Formula  Symmetry  Method  Interband contribution to ε_2 at 1 eV
monoclinic PdAg2Zn4  P2/m  ML-r²SCAN  34.6
monoclinic SrLaGeSbPt6  C2/m  ML-r²SCAN  31.5
FeMnRhHf  F-43m  ML-r²SCAN  35.4
tetragonal ScHf4Co5  P4/mmm  ML-r²SCAN  12.2